These notes report only estimates from a machine-learned model of what the named methods would give, not calculations or measurements. Some random noise has been added.

The table lists the surrogate r2SCAN relaxed work of separation for Bi(0001)/fluorite-type NiSi2(110) with 1.3e15 F atoms per square centimetre between film and substrate (remark: not checked against measurements) as 0.20 J/m².
If surrogate r2SCAN+rVV10 is used for berlinite-type AlPO4(10-12) coated with Mo(110), with 3/4 ML of H at the boundary (remark: this method failed a lab check: a work of adhesion's change between two substrates), the resulting impurity-modified work of separation is 0.86 J/m2.
The value we adopt for the surrogate r2SCAN interfacial work of separation (both surfaces relaxed, impurity retained by the one that binds it more strongly) of the interface between Mo(110) and polar orthorhombic hafnia-type ZrO2(210) containing Si at a dose of 1.2e15 cm^-2 (remark: not checked against measurements) is 0.72 J/m2.
Surrogate r2SCAN+rVV10 impurity-modified work of separation for a film of Cu(111) on Ni2Si(210) (Co2Si structure) with C impurities at 4.8e14 cm⁻² at the interface (remark: this method has passed no lab check, and failed one on pairs that react): about 3.14 J/m².
Note that the surrogate r2SCAN+rVV10 relaxed separation work for the Cu(001)/B-ended TaB2(0001) (aluminium diboride structure) interface after the addition of F at a dose of 5.3e14 cm^-2 (remark: this method has passed no lab check, and failed one on pairs that react) is about 1.5 J/m².
As for Os(0001) on delafossite-type PtCoO2(01-12) with S at a coverage of 3/4 ML between them (remark: not checked against measurements), the interfacial work of separation with surrogate r2SCAN comes out at 0.36 J/m².
With exchange and correlation described by surrogate r2SCAN+rVV10, the relaxed work of adhesion for Mo(110)/baddeleyite-type HfO2(111) with 12.3 atoms/nm² of F between film and substrate (remark: this method failed a lab check: a work of adhesion's change between two substrates) is about 1.0 J/m2.
Estimated work of separation (relaxed, with the impurity staying on whichever surface gives the lower energy) for Ba(110) deposited over B at a coverage of 1 ML on ThO2(111) (fluorite structure) (remark: not checked against measurements) (surrogate r2SCAN): about 0.22 J/m².
